To the reader: each result here is what a machine-learned model estimates the named functional would give, not a calculation or measurement. Some random noise has been added.

The table lists the ML-estimated HSE06 complex binding energy (sum of the two neutral formation energies minus that of the neutral pair) for Mg at a site normally held by Si and substitutional Nb on the Ge site side by side in SiGe, ordered as zinc blende (the real alloy is random) as 2.1 eV.
Result for the nearest-neighbour configuration of the Ru-on-Ge substitution and Zn occupying one Ge site in SiGe (F-43m), ML-estimated HSE06 level, pair binding energy (energy of the isolated neutral defects minus that of the neutral pair): 0.1 eV.
What does ML-estimated HSE06 give for the total binding energy (neutral cluster relative to all its separate neutral parts, positive if bound) of a vacancy with one Al and one Te on neighbouring lattice sites in germanium? 3.4 eV.
The ML-estimated HSE06 prediction for the neutral-interstitial binding energy of an extra N atom between lattice sites held at a complex of one vacancy and four N on adjoining lattice sites in germanium is 2.2 eV.
For a system consisting of Be substituting for Si directly beside one O atom in an interstitial position in SiGe, ordered as zinc blende (the real alloy is random), the ML-estimated HSE06 neutral-state binding energy is 0.64 eV.
Result for a substitutional In atom immediately neighbouring one Ni atom in an interstitial position in Ge, ML-estimated HSE06 level, binding energy (cost of moving the two defects far apart, all species neutral): 1.29 eV.
ML-estimated HSE06 puts the binding energy (drop in energy from two distant neutral defects to one neutral pair) for Si with one Co atom in an interstitial position sitting right next to Pd at a site normally held by Si at 1.8 eV.
Method: ML-estimated HSE06; property: trap binding energy (last interstitial only, all species neutral, positive if trapped); structure: the vacancy-dopant cluster Se4V in Si with F at an interstitial site attached; value: about 1.4 eV.
ML-estimated HSE06 | Ge with a substitutional Ca atom sitting right next to an extra S atom between lattice sites (remark: all defects neutral) | defect-pair binding energy | 1.9 eV
If ML-estimated HSE06 is used for the nearest-neighbour configuration of the Sr_Ge substitutional defect and a single Ag interstitial in Ge, the resulting pairing energy (isolated neutral defects minus neutral pair, positive if bound) is 2.4 eV.
System: a defect pair in SiGe (F-43m) with an interstitial Hf atom next to S on the Si sublattice; functional: ML-estimated HSE06; pair binding energy (energy of the isolated neutral defects minus that of the neutral pair): 2.1 eV.
